# Neural-network predictions for possibly hypothetical materials (not first-principles results)

1. Ti<sub>4</sub>Zn<sub>3</sub>In intermetallic (P4/mmm): ML-DFT-r2SCAN rms Fermi velocity 4.65 ×10⁵ m/s
2. francium sodium lanthanum chloride FrNaLaCl<sub>5</sub> (C2/c): ML-r2SCAN+rVV10 estimated least direct gap 5.12 eV
3. calcium lead tin sulfide CaPb<sub>2</sub>SnS<sub>4</sub> (P2/m): ML-DFT-HSE06 estimated least direct gap with spin-orbit coupling 0.13 eV
4. W<sub>8</sub>Sn<sub>7</sub>ReC<sub>3</sub>O<sub>38</sub> (P-1): ML-DFT-r2SCAN largest atomic moment 0.87 μB
5. Tl2Pb2Si2O7 (P-3m1): ML-r2SCAN + spin-orbit coupling r2SCAN gap with the coupling 2.92 eV
6. Pt<sub>4</sub>AgIn intermetallic (C2/m): ML-DFT-r2SCAN estimated band gap with spin-orbit coupling 0.00 eV
7. CsCuPaTe3 (Cmcm): ML-r2SCAN+rVV10 shifted to the HSE06 gap refractive index at 589 nm (along c) 2.98
8. beta-barium metaphosphate: ML-DFT-r2SCAN largest longitudinal g 13 mV m/N
9. Sc<sub>2</sub>TiPt<sub>3</sub> intermetallic (P-1): ML-DFT-r2SCAN mean interband ε2 from 800 to 2500 nm 38.5
10. iron chromium silicide FeCrSi<sub>4</sub> (P2): ML-DFT-r2SCAN lead of parallel spins over the best other order 1 meV per magnetic atom
11. barium rhodium iridium germanide BaRhIrGe<sub>2</sub> (R3m): ML-DFT-r2SCAN daylight through a 10 nm film 32.9 %
12. Ni<sub>5</sub>O<sub>2</sub>P (C2/c): ML-DFT-r2SCAN cohesive energy 4.72 eV/atom
13. Cs2Hf2CdFeS6 (Cc): ML-DFT-r2SCAN electron density of states mass 3.0 m_e
14. Zn<sub>4</sub>Mn<sub>3</sub>Ti<sub>3</sub>Ca<sub>2</sub>O<sub>18</sub> (C2): ML-r2SCAN+U elastic constant (C12) 116 GPa
15. NbZn<sub>2</sub>Bi<sub>4</sub>Pd<sub>10</sub> intermetallic (P4mm): ML-DFT-r2SCAN mean interband ε2 from 800 to 2500 nm 51.9
16. LaOCl (001) (P4/nmm)/Sr<sub>4</sub>P<sub>2</sub>O (001) (I4/mmm) interface: ML-r2SCAN+rVV10 shortest distance across 3.01 Å